| compound | functional | remark | formation energy [eV atom⁻¹] |
|---|---|---|---|
| amorphous Ge₃₂Sb₉Se₅₉ | ML-r2SCAN+D3 | a learned potential made the glass | -0.17 |
| amorphous 79Al₂O₃·21Ta₂O₅ | ML-r2SCAN | a learned potential made the glass | -3.08 |
| amorphous Sb26Si4Se70 | ML-r2SCAN+D3 | a learned potential made the glass | -0.13 |
| amorphous Sr₀.₅₅Si₀.₃₆Sc₀.₀₉O₀.₈₂₄N₀.₃₈₈ | ML-r2SCAN | a learned potential made the glass | -2.51 |
| amorphous As₁₇Se₃₃S₅₀ | ML-r2SCAN+D3 | a learned potential made the glass | 0.05 |
| amorphous Si₂₄Sb₁₈S₅₈ | ML-r2SCAN+D3 | a learned potential made the glass | -0.47 |
| amorphous Si₁₃As₁₃Te₁₃Se₆₁ | ML-r2SCAN+D3 | a learned potential made the glass | -0.14 |
| amorphous Ga34Si18Se48 | ML-r2SCAN+D3 | a learned potential made the glass | -0.40 |
| amorphous As₂₅Te₇₅ | ML-r2SCAN+D3 | a learned potential made the glass | 0.12 |
| amorphous 77SrO·23SiO₂ | ML-r2SCAN | a learned potential made the glass | -3.07 |
| amorphous Ge₉As₁₀Sb₆Te₇₅ | ML-r2SCAN+D3 | a learned potential made the glass | 0.09 |
| amorphous Ta₃₁Ge₆Se₆₃ | ML-r2SCAN+D3 | a learned potential made the glass | -0.90 |
| amorphous Si₂₀Sb₂₇Te₄₄Se₉ | ML-r2SCAN+D3 | a learned potential made the glass | 0.00 |
| amorphous Ge₅₄Sb₉Se₃₇ | ML-r2SCAN+D3 | a learned potential made the glass | -0.05 |
| amorphous Ga7Ge12Si5Te76 | ML-r2SCAN+D3 | a learned potential made the glass | 0.01 |
| amorphous 66.7SiO₂·14.9Al₂O₃·18.4MgO | ML-r2SCAN | a learned potential made the glass | -2.97 |
| amorphous Si₀.₄₂Al₀.₃₂Ta₀.₁₄Y₀.₁₂O₁.₃₄₅N₀.₃₃₆ | ML-r2SCAN | a learned potential made the glass | -2.66 |
| amorphous Si74Mg22Y4 oxynitride with 8% N | ML-r2SCAN | a learned potential made the glass | -2.77 |
| amorphous Si₂₈Se₇₂ | ML-r2SCAN+D3 | a learned potential made the glass | -0.33 |
| amorphous Ge₃₁Sb₁₆S₅₃ | ML-r2SCAN+D3 | a learned potential made the glass | -0.17 |
| amorphous Si₀.₆₇Al₀.₃₃O₀.₉₁₇N₀.₆₁₂ | ML-r2SCAN | a learned potential made the glass | -2.15 |
| amorphous 65.8SiO₂·19.5La₂O₃·14.8Ta₂O₅ | ML-r2SCAN | a learned potential made the glass | -3.18 |
| amorphous La64As36 oxide | ML-r2SCAN | a learned potential made the glass | -3.06 |
| amorphous Ge₄₈Sb₁₄Se₃₈ | ML-r2SCAN+D3 | a learned potential made the glass | -0.05 |
| amorphous As37Si15S48 | ML-r2SCAN+D3 | a learned potential made the glass | -0.26 |
| amorphous Sc₀.₆₂Si₀.₃₈O₁.₁₆₇N₀.₃₄₉ | ML-r2SCAN | a learned potential made the glass | -2.89 |
| amorphous Ge₆As₃₁Sb₁₀Se₇S₄₆ | ML-r2SCAN+D3 | a learned potential made the glass | -0.10 |
| amorphous 75.8SiO₂·16.8Al₂O₃·7.5Ta₂O₅ | ML-r2SCAN | a learned potential made the glass | -2.95 |
| amorphous Si₀.₆₄Al₀.₂₂Sr₀.₁₄O₁.₅₄₈N₀.₁₃₅ | ML-r2SCAN | a learned potential made the glass | -2.87 |
| amorphous Si₀.₆₃Al₀.₃₁Sr₀.₀₆O₁.₀₈₇N₀.₄₆₆ | ML-r2SCAN | a learned potential made the glass | -2.37 |
| amorphous Si₀.₅₃Mg₀.₃₃Y₀.₁₄O₁.₃₅N₀.₁₆₇ | ML-r2SCAN | a learned potential made the glass | -2.83 |
| amorphous Si₀.₉Ta₀.₁O₁.₁₁₂N₀.₆₂₅ | ML-r2SCAN | a learned potential made the glass | -2.12 |